Surrogate-model predictions

Fddd RuAl2(001) on top of Pnma SnS(100) by ML-estimated r2SCAN+rVV10 → work of separation 1.1 J/m²
Cmcm NiB(010) on P6/mmm TiB2(0001) by ML-estimated r2SCAN+rVV10 → work of separation 5.2 J/m²
F-43m TaRuSb(110) on top of F-43m AlSb(110) by ML-estimated r2SCAN+rVV10 → work of separation 2.3 J/m²
Pm-3n Nb3Au(110) on top of P63/mmc Ti(0001) by ML-estimated r2SCAN+rVV10 → work of separation 4.6 J/m²
V(110) on NbSi2(11−21) (C40 structure) by ML-estimated r2SCAN+rVV10 (remark: this method has passed no lab check, and failed one on pairs that react) → work of separation 4.7 J/m²
P63/mmc Be(10-11) on top of P-3m1 PtTe2(0001) by ML-estimated r2SCAN+rVV10 → work of separation 0.8 J/m²
Hf-ended HfB2(0001) with a Pt(111) overlayer by ML-estimated r2SCAN+rVV10 (remark: this method has passed no lab check, and failed one on pairs that react) → work of separation 6.3 J/m²
P63/mmc MgMoN2(0001) on top of I-42m NiSi3P4(102) by ML-estimated r2SCAN+rVV10 → work of separation 1.8 J/m²